Machine-learning estimates, not calculations

ML-predicted r2SCAN run on GaSb (space group F-43m), N migration by the interstitial mechanism, zinc-blende, charge +1 finished: migration barrier = 0.73 eV
surrogate HSE06 run on ZnSe (space group F-43m), Si migration by the vacancy mechanism, zinc-blende, on Zn's site, paired with a vacancy of Zn, charge 0 finished: migration barrier = 2.08 eV